Approximate values from a learned model for real and hypothetical materials (not simulated directly).

[ML-r2SCAN] Ag3TaTe2S2 (Cmm2), at 300 kelvin: κL (isotopically pure) = 1.75 W m-1 K-1
[ML-r2SCAN+rVV10] amorphous La0.43B0.33Zr0.24O1.62 (remark: a learned potential made the glass): ρ = 5.18 g cm⁻³
[ML-HSE06] LaYTi6O12 (P4bm): high-frequency dielectric constant = 5.41
[ML-r2SCAN] V3Ir on 6H-SiC(0001): interfacial energy γ = 2.08 J m⁻²